All results below come from a machine-learned surrogate that estimates what the named method would give; none is a calculation or measurement. Some random noise has been added.

At the surrogate r2SCAN level, the interface segregation energy (lowest-energy interface site minus semiconductor bulk site) for Ni at an interstitial site at the interface of Si(111) with an overlayer of Li (bcc) (remark: an idealized interface) is about -0.8 eV.
The surrogate r2SCAN data give the bulk-to-interface transfer energy (dopant energy at the best interface site minus that in the semiconductor) for an interstitial Ru atom in the interfacial region of TaC/Si(001) (remark: an idealized interface) as -2.7 eV.
When Al occupying one Si site at the boundary between SiGe(001) and a film of Pd (fcc) (remark: an idealized interface) is treated with surrogate r2SCAN, the interfacial segregation energy is -1.4 eV.
Turning to interstitial Zn at the interface between HfSi2 and Ge(110) (remark: an idealized interface), the surrogate r2SCAN interfacial segregation energy amounts to -2.56 eV.
Note that the surrogate r2SCAN energy of segregation (dopant at the optimal interface site minus dopant in the semiconductor) for the RhO2 (relaxed from COD 1538934)/SiGe(001) heterointerface hosting one Nb atom in an interstitial position (remark: an idealized interface) is -3.5 eV.
The surrogate r2SCAN functional places the segregation energy (final minus initial energy as the dopant leaves the semiconductor interior for the best interface site) for Mo3Ge on Si(001) with interstitial Sc at the interface (remark: an idealized interface) at -3.2 eV.
Surrogate r2SCAN puts the interfacial dopant segregation energy for N substituting for Ge at the interface of Ge(110) with an overlayer of NbGe2 (CrSi2 type) (remark: an idealized interface) at -1.9 eV.
For an interstitial Ta atom at the junction of PtSn2 and Si(001) (remark: an idealized interface), the segregation energy (final minus initial energy as the dopant leaves the semiconductor interior for the best interface site) at the surrogate r2SCAN level of theory is -1.6 eV.
In the surrogate r2SCAN description of the Ta interstitial where AuSn meets Si(001) (remark: an idealized interface), the dopant segregation energy is -1.6 eV.
Going by surrogate r2SCAN, the bulk-to-interface transfer energy (dopant energy at the best interface site minus that in the semiconductor) for Al occupying one Si site at the interface of SiGe(001) with an overlayer of CoSi2 (fluorite type) (remark: an idealized interface) should be -0.78 eV.
For the Zr2Si/Si(111) interface with one Bi atom in place of a host Si atom (remark: an idealized interface), we find the surrogate r2SCAN best-site segregation energy to be about -0.7 eV.
Checked the surrogate r2SCAN dopant segregation energy for one Zr atom in an interstitial position at the buried interface of IrSi (MnP type)-covered SiGe(110) (remark: an idealized interface) and got -2.9 eV.
Next is an interface between La and Si(111) containing an extra F atom between lattice sites (remark: an idealized interface), where surrogate r2SCAN puts the best-site segregation energy (interface minus semiconductor interior) at -4.1 eV.
The surrogate r2SCAN number for the segregation energy (dopant energy at the best interface site minus that inside the semiconductor) of Al occupying one Si site at the buried interface of Ru (hcp)-covered Si(111) (remark: an idealized interface) is -1.4 eV.
